Ba2Cd2SeSO2 (P63mc) by ML-r2SCAN => static permittivity 12.6
InRhF6 (P-1) by ML-r2SCAN and HSE06 => static permittivity 5.32
CdSbS2 (Pnma) by ML-r2SCAN and r2SCAN+rVV10 => static permittivity 21.4
Mg2SnNb2O8 (C2/c) by ML-r2SCAN and HSE06 => static permittivity 31.6
HfGeN2 (I-42d) by ML-r2SCAN => static permittivity 19.0
ZnPdF4 (I-4) by ML-r2SCAN => static permittivity 5.50
CaNiO2 (P-421m) by ML-r2SCAN+U and HSE06 => static permittivity 12.2
K2SnAs2 (Ibam) by ML-r2SCAN and r2SCAN+rVV10 => static permittivity 10.7
ordered ZnSe0.2S0.8 (P3m1) by ML-r2SCAN => static permittivity 8.5
Rb2YThNp3VO15 (P-1) by ML-PBEsol+U => static permittivity 15.8
strontium arsenate (P21/c) by ML-r2SCAN+U and HSE06 => static permittivity 10.9
InBS3 (C2/c) by ML-r2SCAN and r2SCAN+rVV10 => static permittivity 12.2
Hf2Ac2O7 (Pnma) by ML-HSE06 => static permittivity 33.0
GeFeCl5·2H2O (Imma) by ML-r2SCAN+U and HSE06 => static permittivity 9.4
Cr3Sn3SeS2O18 (R3) by ML-r2SCAN+U and HSE06 => static permittivity 9.9
Sr6CdPt(BO3)6 (R-3) by ML-r2SCAN => static permittivity 10.1